Estimated by a model fitted to DFT

tetragonal CuMnAs(100) deposited on hexagonal Ti3Se4(10-10) by estimated r²SCAN+rVV10 => work of separation 1.32 J/m²
tetragonal GeO2(110) deposited on cubic SrF2(110) by estimated r²SCAN+rVV10 => work of separation 0.66 J/m²
hexagonal Tl(10-10) deposited on orthorhombic IrSi(011) by estimated r²SCAN+rVV10 => work of separation 1.7 J/m²
orthorhombic RuAl2(001) deposited on cubic Mg2Sn(111) by estimated r²SCAN+rVV10 => work of separation 1.67 J/m²
tetragonal Ta3B2(100) deposited on rhombohedral BaTiF6(11-20) by estimated r²SCAN+rVV10 (remark: this method failed a lab check: work of separation) => work of separation 1.12 J/m²
cubic GaSb(100) deposited on tetragonal CaHBr(001) by estimated r²SCAN+rVV10 => work of separation 0.16 J/m²
orthorhombic Ir2Si(010) deposited on HfO2(010) [Pbca] by estimated r²SCAN+rVV10 (remark: this method failed a lab check: work of separation) => work of separation 1.87 J/m²
tetragonal AgGaS2(101) deposited on rhombohedral CuCrO2(01-12) by estimated r²SCAN+rVV10 => work of separation 1.15 J/m²
tetragonal SmSF(001) deposited on cubic BaTe(100) by estimated r²SCAN+rVV10 => work of separation 0.35 J/m²
cubic CsPbCl3(100) deposited on cubic TlCl(110) by estimated r²SCAN+rVV10 => work of separation 0.42 J/m²
TiN(001) on top of HfGeO4(001) by estimated r²SCAN+rVV10 (remark: this method failed a lab check: a work of adhesion's change between two substrates) => work of separation 1.31 J/m²
trigonal ZrTe2(0001) deposited on cubic LiZnP(110) by estimated r²SCAN+rVV10 (remark: this method failed a lab check: work of separation) => work of separation 0.36 J/m²